Learned estimates of DFT results for possibly hypothetical materials (not first-principles results):

ML-r²SCAN+rVV10 gives monoclinic Mn2IrS6 [No. 12] an elastic stiffness constant C44 of 31.3 GPa.

ML-r2SCAN meta-GGA predicts that orthorhombic HfAg4Ge [No. 65] has an ε″ (interband, 5 eV) of 6.75.

ML-r2SCAN meta-GGA predicts that tetragonal ordered Sr2Hf0.5Ti1.5Ru2C [No. 81] has an E_coh per atom of 5.16 eV/atom.

ML-r2SCAN meta-GGA predicts that Ta2Nb2Rh [I4/mmm] has a small-sphere absorption in water over the 700–1350 nm range of 2.98 μm²/μm³.